Estimated by a model fitted to DFT

At the ML-hybrid DFT (HSE06) level, Se on S's site next to interstitial Cu in 2H-MoS2 [P63/mmc] (remark: shallow levels aren't counted) shows an acceptor level (0/-) below Ec of 0.06 eV.
At the ML-hybrid DFT (HSE06) level, Ga on Zr's site next to interstitial Cu in monoclinic ZrO2 [P21/c] (remark: shallow levels aren't counted) shows a transition level (0/2-) below Ec of 0.45 eV.
According to ML-hybrid DFT (HSE06), the (Co_i–Ge_Al) defect complex in aluminium nitride (remark: shallow levels aren't counted) has an acceptor level (0/-) below Ec of 0.65 eV.
According to ML-hybrid DFT (HSE06), the (Cu_i–Y_W) defect complex in 2H-tungsten disulphide (remark: shallow levels aren't counted) has an acceptor level (0/-) below Ec of 1.22 eV.
According to ML-hybrid DFT (HSE06), the (I_O–Be_Ga) defect complex in monoclinic gallia (remark: shallow levels aren't counted) has a triple donor level (3+/2+) below Ec of 3.44 eV.
According to ML-predicted hybrid DFT (HSE06), the (K_i–F_i) defect complex in gallium(III) nitride (remark: shallow levels aren't counted) has a double donor level (2+/+) below Ec of 2.93 eV.
At the estimated hybrid DFT (HSE06) level, the (V_O–Zr_Zn) defect complex in zinc(II) oxide (remark: shallow levels aren't counted) shows a transition level (4+/2+) below Ec of 1.68 eV.
At the ML-predicted hybrid DFT (HSE06) level, the (Mg_Al–Be_La) defect complex in rhombohedral lanthanum aluminum oxide [No. 167] (remark: shallow levels aren't counted) shows a double donor level (2+/+) below Ec of 5.08 eV.
According to estimated hybrid DFT (HSE06), Br on N's site next to I on N's site in beta-Si3N4 [P63/m] (remark: shallow levels aren't counted) has a transition level (4+/2+) below Ec of 3.41 eV.
According to surrogate hybrid DFT (HSE06), Cu on Si's site next to I on O's site in α-quartz SiO2 [P3221] (remark: shallow levels aren't counted) has an acceptor level (0/-) below Ec of 4.33 eV.
At the ML-estimated hybrid DFT (HSE06) level, the (Li_i–Cl_C) defect complex in 4H-carborundum [No. 186] (remark: shallow levels aren't counted) shows an acceptor level (0/-) below Ec of 0.03 eV.
At the ML-estimated hybrid DFT (HSE06) level, the (Ni_Si–Ca_Si) defect complex in disilicon dinitride oxide [No. 36] (remark: shallow levels aren't counted) shows a donor level (+/0) below Ec of 6.03 eV.
At the estimated hybrid DFT (HSE06) level, the (H_i–Zn_Y) defect complex in cubic yttrium(III) oxide (remark: shallow levels aren't counted) shows a donor level (+/0) below Ec of 4.86 eV.
At the ML-predicted hybrid DFT (HSE06) level, the (Mn_Zr–F_O) defect complex in hafnium zirconate [No. 7] (atomically ordered alloy) (remark: shallow levels aren't counted) shows a double donor level (2+/+) below Ec of 4.7 eV.
According to ML-estimated hybrid DFT (HSE06), the (Na_i–Mg_Be) defect complex in α-beryllia (remark: shallow levels aren't counted) has a transition level (+/-) below Ec of 1.91 eV.
According to ML-hybrid DFT (HSE06), the (S_C–Hf_C) defect complex in carbon [No. 227] (remark: shallow levels aren't counted) has a double donor level (2+/+) below Ec of 2.9 eV.
At the ML-predicted hybrid DFT (HSE06) level, the (Zr_Sn–As_O) defect complex in rutile stannic oxide [No. 136] (remark: shallow levels aren't counted) shows an acceptor level (0/-) below Ec of 0.52 eV.
At the ML-hybrid DFT (HSE06) level, the (F_i–Mo_Al) defect complex in α-aluminium oxide (remark: shallow levels aren't counted) shows a triple donor level (3+/2+) below Ec of 7.87 eV.
According to ML-estimated hybrid DFT (HSE06), Y on B's site next to interstitial Li in h-BN [P63/mmc] (remark: shallow levels aren't counted) has a donor level (+/0) below Ec of 1.45 eV.
According to ML-predicted hybrid DFT (HSE06), the (Cu_i–Al_Hf) defect complex in m-hafnium dioxide (remark: shallow levels aren't counted) has a transition level (0/2-) below Ec of 0.54 eV.
At the estimated hybrid DFT (HSE06) level, the (H_i–F_As) defect complex in CuAu-I ordered InGaAs2 [No. 115] (atomically ordered alloy) (remark: shallow levels aren't counted) shows a transition level (3+/+) below Ec of 0.62 eV.
At the ML-hybrid DFT (HSE06) level, the (Y_In–C_O) defect complex in bixbyite indium sesquioxide (remark: shallow levels aren't counted) shows a transition level (4+/2+) below Ec of 0.38 eV.
At the ML-estimated hybrid DFT (HSE06) level, Cd on In's site next to Sn on Ga's site in InGaZnO4 [P2/m] (an ordered alloy) (remark: shallow levels aren't counted) shows a donor level (+/0) below Ec of 2.71 eV.
At the ML-estimated hybrid DFT (HSE06) level, Si on Sn's site next to interstitial Cr in alpha-SnO [P4/nmm] (remark: shallow levels aren't counted) shows a double donor level (2+/+) below Ec of 0.05 eV.